Ra2 Si1(211) surface in Fm-3m / ML-r²SCAN / surface energy 0.42 J/m2
Cs1 Hg2 Te4 Tl1(001) surface in I-42m / ML-r2SCAN+rVV10 / ionization potential 4.37 eV